# Values estimated by a neural network for materials that may not exist

ML-r2SCAN+rVV10 run on Ba2NaInAs4S6 in P-1, No. 2 finished: formation energy = -1.05 eV per atom
ML-HSE06+D3 run on Rb2SnCl4F2 in I4/mmm, No. 139 finished: formation energy = -2.08 eV per atom